Neural-network predictions for possibly hypothetical materials.

SiO₂(001) (α-cristobalite structure) with an Ag(111) overlayer was studied in ML-r²SCAN+rVV10 (remark: this method failed a lab check), where its interfacial work of separation equals 1.28 J/m².

La4NiIr2 (C2/m) was studied in ML-r2SCAN meta-GGA, where its predicted VBM–CBM gap equals 0.00 eV.

Within ML-r2SCAN meta-GGA, AcPd₂Si₂ (C2/c) is found to have a formation energy per atom of -0.88 eV/atom.

An O substitutional on F (O_F) in LiAsF₆ (R-3) was studied in ML-r²SCAN with HSE06 band edges (remark: further charges may be stable), where its E(0/-) - E_VBM equals 5.10 eV.

NiAl2S4 (P-3m1) was studied in ML-r²SCAN+rVV10 and PBEsol+U, where its total (electronic + ionic) dielectric constant equals 8.3.

Within ML-r²SCAN+rVV10, the (102) face of Zn₄TeS₃ (I-42m) is found to have a surface energy σ of 0.55 J/m².

cubic Laves phase UIr₂ was studied in ML-r2SCAN meta-GGA, where its formation energy per atom equals -0.67 eV/atom.

A B substitutional on Si (B_Si) in La₄Si₂O₇Se₃ (I4₁/amd) (in the growth that favours it most) was studied in ML-r²SCAN with HSE06 band edges (remark: further charges may be stable), where its midgap formation energy equals 0.25 eV.